ML-DFT (r2SCAN) predicts that Ba$_{3}$RhTe$_{3}$Ge$_{2}$ in P3m1, no. 156 has an interband ε2 (0.5 eV) of 6.2. ML-DFT (r2SCAN) gives Zn$_{2}$SnGa intermetallic in Cmcm, no. 63 an interband ε2 (0.5 eV) of 129.